# ML estimates for known or invented materials

| Compound | Symmetry | Case | Theory | Remark | Transition level below conduction band (+1/0) [eV] |
|---|---|---|---|---|---|
| BeS | P3m1 | S on Be's site | ML-HSE | further charges may be stable | 3.19 |
| Ag2ZnGeS4 | Pmn21 | substitutional antimony impurity at the germanium site (Sb_Ge) | ML-r2SCAN with HSE06 band edges | further charges may be stable | 0.78 |
| Y2W3O12 (yttrium tungstate) | Pbcn | substitutional fluorine impurity at the oxygen site (F_O) | ML-r2SCAN with HSE06 band edges | further charges may be stable | 1.86 |
| orthorhombic bismuth tantalate | - | substitutional tungsten impurity at the tantalum site (W_Ta) | ML-HSE | further charges may be stable | 1.09 |
| Cs2S3 (dicesium trisulfide) | Cmc21 | substitutional bromine impurity at the sulfur site (Br_S) | ML-HSE | further charges may be stable | 1.75 |
| MgZn3O4 | Pmn21 | N on O's site | ML-HSE | further charges may be stable | 2.55 |
| Cu2ZnSiTe2S2 | C2 | substitutional aluminum impurity at the zinc site (Al_Zn) | ML-r2SCAN with HSE06 band edges | further charges may be stable | 0.12 |
| ordered Cd0.5Zn0.5Te | P-4m2 | substitutional terbium impurity at the cadmium site (Tb_Cd) | ML-r2SCAN+rVV10 with HSE06 band edges | further charges may be stable; 4f levels left out | 0.01 |
| AgZn3GaS5 | P1 | substitutional calcium impurity at the silver site (Ca_Ag) | ML-HSE | further charges may be stable | 0.04 |
| GaFeO3 | P-421c | substitutional fluorine impurity at the oxygen site (F_O) | ML-DD-RSH-CAM | further charges may be stable | 0.88 |
| Sc6SO12 | R-3 | scandium monovacancy (V_Sc) | ML-r2SCAN with HSE06 band edges | further charges may be stable | 4.14 |
| YVO4 (yttrium orthovanadate) | I41/amd | substitutional chlorine impurity at the oxygen site (Cl_O) | ML-r2SCAN with HSE06 band edges | further charges may be stable | 1.46 |
| BiIrTe | P213 | substitutional bromine impurity at the tellurium site (Br_Te) | ML-HSE | further charges may be stable | 0.00 |
| ZnGa3ON3 | P1 | substitutional germanium impurity at the zinc site (Ge_Zn) | ML-HSE | further charges may be stable | 0.16 |
| Li2SnSe3 | Cc | N on Se's site | ML-r2SCAN with HSE06 band edges | further charges may be stable | 1.90 |
| ordered Ga0.25Al0.75Sb | P-43m | substitutional silicon impurity at the aluminum site (Si_Al) | ML-HSE | further charges may be stable | 0.03 |